Surrogate-model predictions

monoclinic IGZO [No. 10], migration of the B interstitial, ordered crystalline, singly positive; ML-estimated DFT-r2SCAN; migration barrier: 1.3 eV
cubic indium(III) oxide [No. 206], migration of the Mn interstitial, bixbyite, net charge +4; ML-DFT-HSE06; migration barrier: 1.39 eV